Rough figures, taken from calculations and perturbed at random

compound, symmetry, system, method, remark, result
beta-Si3N4, P63/m, Hf replacing a Si atom, approximate HSE06, some electrons of Hf_Si(-2) may be the host's own, -1/-2 level relative to the VBM 4.92 eV
fluorite CaF2, -, O_F-V_Ca pair, approximate HSE06, O_F–v_Ca(-3) may not be converged; O_F–v_Ca can rearrange into a lower defect, binding energy (positive if they attract) (O_F(-1) + v_Ca(-2) → O_F–v_Ca(-3)) -1.49 eV
bixbyite In2O3, -, F substituting for O paired with a H interstitial, approximate HSE06, -, binding energy of the complex formed via F_O(+1) + H_i(+1) → F_O–H_i(+2) -0.39 eV
rhombohedral perovskite LaAlO3, -, complex of Si on the Al site and a H atom at an interstitial site, approximate HSE06, -, binding energy associated with Si_Al(+1) + H_i(-1) → Si_Al–H_i(0) 0.26 eV
Si2N2O, Cmc21, "interstitial Ar atom carrying total charge 0, orthorhombic", approximate HSE06, -, kinetic barrier to long-range diffusion (along [0 0 1]) 0.57 eV
zinc-blende SiGe, -, "B_Ge-V_Si complex, an ordered alloy", approximate HSE06, -, -1/-2 level relative to the VBM 0.82 eV
WSe2, P63/mmc, "vacancy-assisted N on Se sites (with V_Se) with charge +1, bulk 2H", approximate HSE06, -, kinetic barrier to long-range diffusion (within the (0 0 1) plane) 3.74 eV
monoclinic Ga2O3, -, gallium vacancy beside magnesium at a gallium site, approximate HSE06, Mg_Ga–v_Ga can rearrange into a lower defect; v_Ga can rearrange into a lower defect, fixed-charge binding energy (q = -2) -0.83 eV
monoclinic ZrO2, -, "H_i interstitial beside an extra, interstitial fluorine atom", approximate HSE06, F_i–H_i can rearrange into a lower defect; F_i can rearrange into a lower defect, "complex binding energy, F_i(-1) + H_i(-1) → F_i–H_i(-2) -0.38 eV"
α-quartz SiO2, P3221, complex of the As-on-Si substitution and one As atom in place of a host Si atom at nearest-neighbour separation, approximate HSE06, the host may rearrange around As_Si–As_Si(0), transition level above valence band (+2/0) 2.82 eV
wurtzite GaN, -, Li occupying one Ga site and a single Ca atom replacing Ga on neighbouring sites, approximate HSE06, -, binding energy with the Fermi level at the conduction band's bottom -1.16 eV
HfZrO4, Pc, "complex of tantalum on the hafnium site and the hafnium vacancy, an ordered alloy", approximate HSE06, Ta_Hf–v_Hf(-4) may not be converged, transition level for -3/-4 relative to the VBM 5.49 eV